Neural-network predictions for possibly hypothetical materials (not simulated directly):

Re on Si(001), with segregated P / ML-r2SCAN meta-GGA / interface energy 0.95 J/m²
Ni<sub>5</sub>Ga<sub>3</sub>/F-terminated diamond(110) contact / ML-r2SCAN meta-GGA / interface energy -3.24 J/m²
Nb<sub>3</sub>Pt/Ga<sub>2</sub>AsP(110) contact / ML-r2SCAN meta-GGA / interface energy 0.73 J/m²
TaPd<sub>3</sub>/cadmium sulfide (0001) contact / ML-r2SCAN meta-GGA / interface energy 0.80 J/m²
CuS2 on CdTe(001) / ML-r2SCAN meta-GGA / interface energy 0.09 J/m²
erbium dihydride/gallium antimonide (100) contact / ML-r2SCAN meta-GGA / interface energy 0.23 J/m²
ScIn3 on Si(111), with segregated Ba / ML-r2SCAN meta-GGA / interface energy 0.39 J/m²
TiRh<sub>3</sub>/indium arsenide (100) contact / ML-r2SCAN meta-GGA / interface energy 0.56 J/m²
V<sub>3</sub>B<sub>2</sub>/cadmium telluride (110) contact / ML-r2SCAN meta-GGA / interface energy 1.87 J/m²
dititanium nitride/3C-SiC(100) contact / ML-r2SCAN meta-GGA / interface energy 1.66 J/m²
TaCr<sub>2</sub>/cadmium telluride (001) contact / ML-r2SCAN meta-GGA / interface energy 1.24 J/m²
nickel germanide/aluminum nitride (0001) contact / ML-r2SCAN meta-GGA / interface energy 2.17 J/m²
Pt<sub>3</sub>Pb/gallium arsenide (110) contact / ML-r2SCAN meta-GGA / interface energy -0.26 J/m²
Pd<sub>3</sub>Sn/InGaAs<sub>2</sub>(001) contact / ML-r2SCAN meta-GGA / interface energy 0.59 J/m²
hafnium/Ga<sub>2</sub>AsP(001) contact / ML-r2SCAN meta-GGA / interface energy -0.94 J/m²
Au<sub>5</sub>Sn/Ga<sub>2</sub>AsP(001) contact / ML-r2SCAN meta-GGA / interface energy 0.39 J/m²
VCo<sub>2</sub>Ga/AlGaSb<sub>2</sub>(001) contact / ML-r2SCAN meta-GGA / interface energy 1.49 J/m²
IrSn on GaP(001) / ML-r2SCAN meta-GGA / interface energy 0.80 J/m²
LaIr2 on InAlP2(110) / ML-r2SCAN meta-GGA / interface energy 0.10 J/m²
sodium/diamond(111) contact / ML-r2SCAN meta-GGA / interface energy 3.88 J/m²
Pt<sub>3</sub>Zn/aluminum nitride (10-10) contact / ML-r2SCAN meta-GGA / interface energy 1.92 J/m²
Ta5Sb4 on AlGaSb2(001) / ML-r2SCAN meta-GGA / interface energy 1.01 J/m²
Y<sub>3</sub>Ge<sub>5</sub>/boron phosphide (001) contact / ML-r2SCAN meta-GGA / interface energy 0.52 J/m²
ScGa/beryllium telluride (110) contact / ML-r2SCAN meta-GGA / interface energy -0.34 J/m²